Estimates for ideal, clean interfaces

[ML-predicted r2SCAN+rVV10] Ca(111) on HfSiO4(100) (zircon structure) (remark: this method failed a lab check: a work of adhesion's change between two substrates): reversible work per unit area to separate the interface into two free surfaces = 1.34 J/m²
[ML-predicted r2SCAN+rVV10] rhombohedral KLaTe2 (10-14) on a cubic Ag2O (100) substrate: work per unit area to separate the interface into two free surfaces = 1.66 J/m²
[ML-predicted r2SCAN+rVV10] hexagonal Cd (10-11) on a rock-salt ThGe (100) substrate: work per unit area to separate the interface into two free surfaces = 1.58 J/m²
[ML-predicted r2SCAN+rVV10] Pt3Sn (111) deposited on rutile-type SnO2 (100) (remark: this method failed a lab check: a work of adhesion's change between two substrates): reversible work per unit area to separate the interface into two free surfaces = 1.26 J/m²
[ML-predicted r2SCAN+rVV10] orthorhombic CaAg (010) on a monoclinic HgCdO2 (11-1) substrate (remark: this method failed a lab check: work of separation): work per unit area to separate the interface into two free surfaces = 2.42 J/m²
[ML-predicted r2SCAN+rVV10] full-Heusler Co2FeAl (110) on a Pu2C3-type Y2C3 (110) substrate: work per unit area to separate the interface into two free surfaces = 2.51 J/m²
[ML-predicted r2SCAN+rVV10] tetragonal Ta3B2 (110) on a tetragonal Ta2Ni (110) substrate: work per unit area to separate the interface into two free surfaces = 5.53 J/m²
[ML-predicted r2SCAN+rVV10] cubic V3Sb (111) on a rhombohedral Ba2NF (01-12) substrate (remark: this method failed a lab check: work of separation): work per unit area to separate the interface into two free surfaces = 0.61 J/m²
[ML-predicted r2SCAN+rVV10] trigonal Sb2Te (0001) on a palmierite-type Ba3P2O8 (0001) substrate (remark: this method failed a lab check: work of separation): work per unit area to separate the interface into two free surfaces = 0.22 J/m²
[ML-predicted r2SCAN+rVV10] Im-3m Cs(110) on P2/c GdTaO4(010) (remark: this method failed a lab check: work of separation): work per unit area to separate the interface into two free surfaces = 0.85 J/m²
[ML-predicted r2SCAN+rVV10] cubic RuAl (110) on a cubic SrF2 (110) substrate (remark: this method failed a lab check: work of separation): work per unit area to separate the interface into two free surfaces = 0.61 J/m²
[ML-predicted r2SCAN+rVV10] In (101) deposited on Sc-ended aluminium diboride-type ScB2 (0001) (remark: this method has passed no lab check, and failed one on pairs that react): reversible work per unit area to separate the interface into two free surfaces = 2.34 J/m²
[ML-predicted r2SCAN+rVV10] rhombohedral Ni3Se2 (01-12) on a cubic Rb2PtCl6 (110) substrate (remark: this method failed a lab check: work of separation): work per unit area to separate the interface into two free surfaces = 0.22 J/m²
[ML-predicted r2SCAN+rVV10] γ-Ni (100) on a monoclinic VS4 (010) substrate (remark: this method failed a lab check: work of separation): work per unit area to separate the interface into two free surfaces = 2.31 J/m²
[ML-predicted r2SCAN+rVV10] half-Heusler YPtSb (110) on a hexagonal WSe2 (0001) substrate: work per unit area to separate the interface into two free surfaces = 0.55 J/m²
[ML-predicted r2SCAN+rVV10] cubic Co2MnGa (110) on a tetragonal CuInS2 (110) substrate (remark: this method failed a lab check: work of separation): work per unit area to separate the interface into two free surfaces = 1.77 J/m²
[ML-predicted r2SCAN+rVV10] Y (0001) deposited on Fe2P-type Pd2Si (11−21) (remark: this method has passed no lab check, and failed one on pairs that react): reversible work per unit area to separate the interface into two free surfaces = 3.29 J/m²
[ML-predicted r2SCAN+rVV10] cubic ThN (100) on an orthorhombic CoB (210) substrate: work per unit area to separate the interface into two free surfaces = 3.41 J/m²
[ML-predicted r2SCAN+rVV10] Cmcm TaB(111) on P-6m2 MoP(0001): work per unit area to separate the interface into two free surfaces = 5.73 J/m²
[ML-predicted r2SCAN+rVV10] tetragonal LaCuOSe (102) on a cubic TiPtGe (110) substrate: work per unit area to separate the interface into two free surfaces = 1.78 J/m²
[ML-predicted r2SCAN+rVV10] inverse perovskite Ti3InN (111) on a rhombohedral Ba3Nb2O8 (0001) substrate (remark: this method failed a lab check: work of separation): work per unit area to separate the interface into two free surfaces = 1.06 J/m²
[ML-predicted r2SCAN+rVV10] monoclinic TaAs2 (20-1) on a cubic HfRu (111) substrate: work per unit area to separate the interface into two free surfaces = 3.46 J/m²
[ML-predicted r2SCAN+rVV10] cubic ZnTe (111)B on a trigonal BaMg2P2 (0001) substrate: work per unit area to separate the interface into two free surfaces = 0.88 J/m²
[ML-predicted r2SCAN+rVV10] body-centered cubic V (110) on a rhombohedral AgScO2 (0001) substrate (remark: this method failed a lab check: work of separation): work per unit area to separate the interface into two free surfaces = 2.19 J/m²
[ML-predicted r2SCAN+rVV10] P63/mmc Ru(10-11) on Pm-3m NbIr3(111): work per unit area to separate the interface into two free surfaces = 5.86 J/m²
[ML-predicted r2SCAN+rVV10] hexagonal WC (10-10) on a cubic pyrochlore Ca2Ta2O7 (100) substrate (remark: this method failed a lab check: work of separation): work per unit area to separate the interface into two free surfaces = 1.09 J/m²
[ML-predicted r2SCAN+rVV10] cubic Laves phase MgCu2 (110) on a hexagonal Ru (0001) substrate: work per unit area to separate the interface into two free surfaces = 3.74 J/m²
[ML-predicted r2SCAN+rVV10] Fm-3m Au(100) on F-43m BeTe(110) (remark: this method failed a lab check: work of separation): work per unit area to separate the interface into two free surfaces = 1.02 J/m²
[ML-predicted r2SCAN+rVV10] orthorhombic LiC (101) on a tetragonal CuGaS2 (101) substrate: work per unit area to separate the interface into two free surfaces = 0.52 J/m²
[ML-predicted r2SCAN+rVV10] α-Tl (10-10) on a hexagonal Ti3Se4 (11-20) substrate: work per unit area to separate the interface into two free surfaces = 0.44 J/m²
[ML-predicted r2SCAN+rVV10] monoclinic TaAs2 (20-1) on a TiSi2 (001) (Fddd) substrate: work per unit area to separate the interface into two free surfaces = 2.28 J/m²
[ML-predicted r2SCAN+rVV10] hexagonal CuS (0001) on a MoSi2-type OsAl2 (001) substrate (remark: this method failed a lab check: work of separation): work per unit area to separate the interface into two free surfaces = 2.53 J/m²